README: all listed values are machine-learned estimates of what the stated method would give and should not be cited as calculations or measurements. Some random noise has been added.

Result for Si (Fd-3m) containing Zn at an interstitial site attached to the B3V complex, estimated HSE06 level, attachment energy (one extra neutral interstitial joining a neutral cluster, positive if bound): about 4.01 eV.
For the relaxed separation work (lower of the values for leaving the impurity on the film or on the substrate) for the Co(0001)-on-tetragonal zirconia-type HfO2(001) interface carrying an amount of S equivalent to 0.17 ML (remark: not checked against measurements), the estimated r2SCAN value is 0.2 J/m².
The neutral-pair binding energy obtained with estimated HSE06 for SnO with Cu at a site normally held by Sn sitting right next to the Cl-on-O substitution is 1.4 eV.
The binding energy (energy released when two neutral defects form a neutral pair) for La occupying one Sn site immediately neighbouring an interstitial F atom in SnO2, according to estimated HSE06, is 0.97 eV.
Method: estimated HSE06; property: vacancy-dopant cluster binding energy (amount by which the neutral cluster lies below all its isolated neutral parts); structure: a dopant-vacancy complex of composition Be2AsV in germanium; value: about 2.72 eV.
For the RhTe2 (relaxed from COD 1538719)/Ge(110) interface with Ag at an interstitial site (remark: an idealized interface), estimated r2SCAN gives the segregation energy per dopant atom as -1.8 eV.
The predicted defect binding energy (pair and separate parts all uncharged, positive means bound) for the 1NN complex of substitutional Ba on the Ga site with a single Na interstitial in zinc-blende GaP, using estimated HSE06, is 2.9 eV.
Property: defect-defect binding energy; system: the Ta_i defect directly beside an extra W atom between lattice sites in germanium (remark: all defects neutral); estimated HSE06 value: 1.58 eV.
The estimated r2SCAN number for the relaxed work of separation (cost per unit area of detaching the film, with the impurity on the more favourable face) of the interface between CuZn(110) and N-ended tungsten carbide-type TaN(0001) containing 4.0 atoms/nm² of H (remark: not checked against measurements) is 1.1 J/m2.
Result for Hf occupying one Ge site paired with the Pt-on-Ge substitution at nearest-neighbour distance in Ge, estimated HSE06 level, defect-pair binding energy (all species neutral, positive for attraction): about 0.9 eV.
Next is a single Au atom replacing W directly beside a single N interstitial in bulk 2H-WS2, where estimated HSE06 puts the complex binding energy (sum of the two neutral formation energies minus that of the neutral pair) at 0.75 eV.
System: an interstitial Pt atom at the plane of contact between YSn3 and SiGe(001) (remark: an idealized interface); functional: estimated r2SCAN; segregation energy per atom (most stable interface position minus a position inside the semiconductor): -3.4 eV.
Next is substitutional Co on the W site as a nearest neighbour of a single P atom replacing Se in WSe2 (P63/mmc), where estimated HSE06 puts the pair stabilization energy (energy saved by combining two neutral defects into a neutral complex) at 0.84 eV.
Turning to Ir(111) on Sr-ended SrHfO3(010) (orthorhombic perovskite structure) with 11.0 Ti atoms per square nanometre between them (remark: this method failed a lab check: a work of adhesion's change between two substrates), the estimated r2SCAN+rVV10 relaxed work of separation (impurity left on the energetically preferred surface) amounts to about 1.93 J/m².
Next is the S interstitial and Ca on the Si sublattice side by side in β-Si3N4, where estimated HSE06 puts the neutral-state binding energy at 3.1 eV.
